{"formula": "W3Os on amorphous ZrO2", "xc": "ML-r2SCAN", "remark": "a learned potential made the glass; this method failed a lab check", "effective work function [eV]": 4.13}
{"formula": "CaSnTe₁₀", "sg": "Cm", "xc": "ML-rev-vdW-DF2", "energy of formation [eV per atom]": -0.26}
{"formula": "Si₀.₇₁Al₀.₂₉O₁.₆₆₇N₀.₁₂₅ glass", "xc": "ML-r2SCAN", "remark": "a learned potential made the glass", "formation energy [eV/atom]": -2.79}
{"formula": "71HfO₂-19.4Al₂O₃-9.7La₂O₃ glass (mol%)", "xc": "ML-r²SCAN+rVV10", "remark": "a learned potential made the glass", "Young's modulus [GPa]": 133}
{"formula": "69.6TiO₂-10.5Al₂O₃-19.9ZnO glass (mol%)", "xc": "ML-r²SCAN+rVV10", "remark": "a learned potential made the glass", "Young's modulus [GPa]": 124}
{"formula": "CeRhSe₂", "sg": "R-3m", "xc": "ML-r2SCAN", "resistivity at 300 K [μΩ cm]": 117}
{"formula": "Cd₅Al₂Se₈", "sg": "I-4m2", "xc": "ML-r²SCAN+rVV10", "energy of formation [eV per atom]": -0.81}
{"formula": "WSi₂ on a Ga₂AsSb(110) substrate", "xc": "ML-r2SCAN", "interface energy [J/m²]": 1.79}
{"formula": "Pb₂GeTe₂Se₂", "sg": "P2₁/m", "case": "neutral v_Pb center, under lead-rich conditions", "xc": "ML-r²SCAN+rVV10", "defect formation energy [eV]": 1.85}
{"formula": "La2CoPdO6", "sg": "C2/m", "xc": "ML-HSE06", "predicted band gap [eV]": 1.99}
{"formula": "lithium indium phosphate (Li₃In₂(PO₄)₃)", "sg": "Ia-3d", "xc": "ML-HSE06", "predicted band gap [eV]": 5.75}
{"formula": "ZrZnBr₆", "sg": "I4₁/amd", "xc": "ML-r²SCAN+rVV10", "mean electron mass [electron masses]": 2.37}
{"formula": "Cs2BaUSe4", "sg": "P-1", "xc": "ML-r²SCAN+rVV10", "energy of formation [eV per atom]": -1.78}
{"formula": "Y₂In₂MoAs₄O₁₉", "sg": "C2", "case": "for T = 300 K", "xc": "ML-r2SCAN", "isotopically pure lattice thermal conductivity [W/(m K)]": 1.82}
{"formula": "Fe₃Ir₇Al₁₁", "sg": "R3m", "xc": "ML-r2SCAN", "energy of formation [eV per atom]": -0.78}
{"formula": "SrLaAsTe", "sg": "R3m", "case": "Te_As center", "xc": "ML-HSE06", "remark": "further charges may be stable", "transition level above valence band (+1/0) [eV]": 1.23}
{"formula": "K3Tl3Pd3Br4Cl8", "sg": "P2", "xc": "ML-r²SCAN+rVV10", "hole mass [m_e]": 2.63}
{"formula": "junction between Sr₀.₅Pb₀.₅TiO₃ and NaSbO₃, strained to LaScO₃ (001)", "xc": "an ML model of a dielectric-dependent hybrid with spin–orbit coupling", "remark": "this method failed a lab check", "hole barrier from the first layer into the second [eV]": 1.45}
{"formula": "Fr₂RbSbBr₆", "sg": "Fm-3m", "xc": "ML-r²SCAN+rVV10", "hole mass [m_e]": 2.58}
{"formula": "hcp Er(0001)/A15 Nb₃Au(111) interface", "xc": "ML-r²SCAN+rVV10", "remark": "this method failed a lab check", "work of separation [J/m²]": 3.43}
{"formula": "lanthanum niobate (LaNbO₄)", "sg": "P1", "xc": "ML-r2SCAN", "electronic permittivity by r2SCAN": 4.68}
{"formula": "Y₄Cu₅As₈", "sg": "Amm2", "xc": "ML-r2SCAN", "energy of formation [eV per atom]": -0.85}
{"formula": "YCo4Si2", "sg": "Pnma", "case": "(001) surface", "xc": "ML-r2SCAN", "work function [eV]": 3.67}
{"formula": "La₂C₂Bi", "sg": "C2/c", "xc": "ML-r2SCAN", "energy of formation [eV per atom]": -0.66}
{"formula": "PtZn on InAs(001)", "xc": "ML-r²SCAN with HSE06 band edges", "remark": "this method failed a lab check", "electron barrier [eV]": -0.38}
{"formula": "lithium metaphosphate (LiPO₃)", "sg": "P2₁/c", "xc": "ML-HSEsol", "energy of formation [eV per atom]": -2.42}
{"formula": "half-Heusler LiMgAs", "xc": "ML-r²SCANh", "electronic permittivity": 6.65}
{"formula": "73SiO₂-27MgO glass (mol%)", "xc": "ML-r²SCAN+rVV10", "remark": "a learned potential made the glass", "Young's modulus [GPa]": 76}
{"formula": "scandium oxyorthosilicate (Sc₂SiO₅)", "sg": "Pnnm", "case": "(110) slab", "xc": "ML-r2SCAN", "surface energy [J/m²]": 1.02}
{"formula": "film of wurtzite-stannite Cu₂ZnSiS₄(010) on cubic LuNiSb(110)", "xc": "ML-r²SCAN+rVV10 with HSE06 band edges", "valence offset (film less substrate) [eV]": -1.52}
{"formula": "monolayer ZrSe3 on PtTe2", "xc": "ML-r²SCAN+rVV10 with HSE06 band edges", "remark": "this method failed a lab check", "electron barrier [eV]": 0.40}
{"formula": "Sm₄Mn₃NiAs₆P₂", "sg": "R3m", "case": "neutral v_Mn center, under manganese-rich conditions", "xc": "ML-r2SCAN", "defect formation energy [eV]": 1.39}